Approximate values from a learned model for real and hypothetical materials:

| Formula | Symmetry | Theory | Remark | Result |
|---|---|---|---|---|
| ordered Ta1.5Nb1.5Pb(210) | No. 99 | ML-RPBE | - | adsorption energy of N by RPBE -2.10 eV |
| amorphous B70Al15Si15 oxynitride with 5% N | - | ML-r2SCAN with HSE06's shift | a learned potential made the glass; this method failed a lab check | estimated Tauc gap 6.72 eV |
| P6/mmm YCo5(0001) on Immm RbO(011) | - | ML-r2SCAN+rVV10 with HSE06 band edges | this method failed a lab check | electron barrier 2.43 eV |
| MoS2 monolayer–a-Si0.8B0.2O1.63N0.18 interface | - | ML-r2SCAN with hybrid band edges | a learned potential made the glass; this method failed a lab check | electron barrier 3.17 eV |
| a-ZrO2 covered by Ta3Hf, with 2 interfacial O atoms per nm² | - | ML-r2SCAN | a learned potential made the glass; this method failed a lab check | effective work function 3.79 eV |
| Ca4As6O19 | No. 2 | ML-r2SCAN | - | formation energy -2.03 eV per atom |
| Au3Zn contact on diamond(111) | - | ML-r2SCAN | - | interface energy 3.78 J/m² |
| monolayer InSe on Os(0001) | - | ML-r2SCAN+rVV10 | - | unrelaxed work of separation 2.15 J/m² |